# Learned estimates of DFT results for real and hypothetical materials

Crystal  Symmetry  Theory  Δn(589 nm)
monoclinic LiTlMnCl4  P21/m, no. 11  ML-r²SCAN+U+rVV10 shifted to the HSE06 gap  0.05
triclinic K3SrB5O10  P-1, no. 2  ML-r²SCAN shifted to the HSE06 gap  0.04
tetragonal BaAcScO4  I4mm, no. 107  ML-r²SCAN shifted to the HSE06 gap  0.04
triclinic C15H8Cl4Br2O  P-1, no. 2  ML-r²SCAN+rVV10 shifted to the HSE06 gap  0.4
Ag2BiInS4  C2/c  ML-r²SCAN+rVV10 shifted to the HSE06 gap  0.4
rhombohedral YTlS2  R-3m, no. 166  ML-r²SCAN+rVV10 shifted to the HSE06 gap  0.09
tetragonal BaPbBr4  P4/mmm, no. 123  ML-r²SCAN+rVV10 shifted to the HSE06 gap  0.012
triclinic CoMn5(PO4)6  P1, no. 1  ML-r²SCAN+U shifted to the HSE06 gap  0.3
orthorhombic Nd3As2SeBr  Pnma, no. 62  ML-r²SCAN+rVV10 shifted to the HSE06 gap  0.3
Li2GdO2F  P-1  ML-r²SCAN+U shifted to the HSE06 gap  0.05
C24H36N2NiO8  P1  ML-r²SCAN+rVV10 shifted to the HSE06 gap  0.11
monoclinic K2Li2NpO4  C2/m, no. 12  ML-r²SCAN shifted to the HSE06 gap  0.10